# Output of a DFT surrogate for possibly hypothetical materials

Compound, Space group, System, Theory, Work function [eV]
VB, P-6m2, (11-20) surface, ML-r²SCAN, 3.83
NiIrSi2(001) surface, Pmn21, -, ML-r2SCAN+rVV10, 4.71